Formula & Space group & Theory & Electronic contribution to the dielectric constant \\
\hline
rhombohedral KNd$_{2}$NbO$_{6}$ & R32, #155 & ML-r²SCAN and r²SCAN+rVV10 & 3.87 \\